Values estimated by a neural network for real and hypothetical materials (not first-principles results)

At the ML-r2SCAN+rVV10 level, bilayer SnAsHO3 (remark: this method failed a lab check) shows a work of separation W_sep of 0.329 J/m².
At the ML-r2SCAN+rVV10 level, bilayer Al2Se5 (space group 15) (remark: this method failed a lab check) shows a work of separation W_sep of 0.269 J/m².